compound, space group, system, method, remark, result
rhombohedral MgY2F16, R3m, -, ML-r2SCAN, -, shear modulus G 14.9 GPa
orthorhombic VLaCuS4, Imma, -, ML-HSE06, -, estimated energy band gap 0.06 eV
tetragonal Ti21Zr3N29, P4_2/m, -, ML-PBEsol, -, shear modulus G 170 GPa
HfSeS glass (atomic ratio Hf:Se:S = 31:43:26), -, -, ML-r2SCAN+rVV10, a learned potential made the glass, E 46.5 GPa
triclinic VTa11GaBi3O36, P1, -, ML-r2SCANh, -, estimated energy band gap 3.50 eV
monoclinic Si8B7H3C5, Cm, -, ML-r2SCAN, -, incompressibility 106 GPa
monolayer MoS2 covered by amorphous SiO0.8N0.8, -, -, ML-r2SCAN with hybrid band edges, a learned potential made the glass; this method failed a lab check, electron injection barrier 2.47 eV
Ru3Ni/amorphous SiO2, -, -, ML-r2SCAN, a learned potential made the glass; this method failed a lab check, EWF 4.41 eV
RbTlSr2Br6, Pmn21, -, ML-r2SCAN+rVV10, -, estimated energy band gap 4.48 eV
monoclinic RbSbTe2, C2/c, -, ML-HSE06, -, high-frequency dielectric constant 7.35
Li2Se, Pnma, at 300 K, ML-r2SCAN, -, isotopically pure lattice thermal conductivity 1.62 W/m·K
orthorhombic MnAgCl3, Pnma, -, ML-r2SCAN+U, -, electron effective mass m* 0.43 m_0
NaTaO3/Sr0.5Pb0.5Zr0.25Ti0.75O3 on BiScO3(001), -, -, an ML model of a dielectric-dependent hybrid with spin–orbit coupling, this method failed a lab check, conduction band discontinuity ΔEc (positive if higher in the second layer) -0.41 eV
AlNi/amorphous Al2O3, -, -, ML-r2SCAN, a learned potential made the glass, unrelaxed work of adhesion 1.56 J m⁻²
orthorhombic Ag2MnTi3Ge4As, Cmcm, -, ML-r2SCAN, -, r2SCAN plasma frequency 2.59 eV
orthorhombic SnTiS4, Cmmm, "Sn and Ti on each other's sites, charge: 0", ML-r2SCAN, -, ΔE for site exchange of a nearby atom pair 0.05 eV
"GaAs0.8125Sb0.1875/Hg0.5Zn0.5S heterojunction, strained to Ge (110)", -, -, ML-HSE06 with spin–orbit coupling, this method failed a lab check, conduction band discontinuity ΔEc (positive if higher in the second layer) -0.76 eV
tetragonal LaZn8Si4Ag16Pt2, P4/mmm, "Pt and Zn on each other's sites, charge: 0", ML-r2SCAN, -, ΔE for site exchange of a nearby atom pair 0.14 eV
V11Mo, Immm, -, ML-r2SCAN, -, incompressibility 171 GPa
monoclinic VMgF6, C2, -, ML-r2SCAN+U, -, electron effective mass m* 20.0 m_0
monoclinic indium sulphide, Cc, "C substitutional on In (C_In), at the chemical potential limit most favorable to the defect", ML-r2SCAN with HSE06 band edges, further charges may be stable, formation energy (EF = Eg/2) 2.07 eV
amorphous Ge26Sb12S41Se21, -, -, an ML model of a learned potential, -, mass per unit volume 3.63 g/cc
trigonal CuMg8As6, P31m, -, ML-HSE06, -, estimated energy band gap 0.00 eV
monolayer PtS2 on VSe2, -, -, ML-r2SCAN+rVV10, -, rigid work of separation 0.30 J m⁻²
tetragonal FePd(001) contact to cubic CaO(100), -, -, ML-r2SCAN+rVV10 with HSE06 band edges, this method failed a lab check, n-type SBH 1.87 eV
amorphous Si63C37 oxide, -, -, ML-r2SCAN, a learned potential made the glass, static dielectric constant 3.75
NiAl(110)–LaGaO3(120) interface, -, -, ML-r2SCAN+rVV10 with HSE06 band edges, -, n-type SBH 2.13 eV
Sr(001)–Sr-terminated SrHfO3(101) interface, -, -, ML-r2SCAN+rVV10 with HSE06 band edges, -, n-type SBH 1.17 eV
triclinic Mn7SbO12P, P-1, -, ML-r2SCAN+U, -, electron effective mass m* 0.47 m_0
monolayer arsenene in contact with Tl(0001), -, -, ML-r2SCAN+rVV10 with HSE06 band edges, this method failed a lab check, n-type SBH 0.49 eV
Y5CuMgBi, C2/m, -, ML-PBEsol, -, shear modulus G 25.3 GPa
monoclinic Ag3Ga2AlNb3La6, P2/c, -, ML-r2SCAN, -, estimated energy band gap 0.00 eV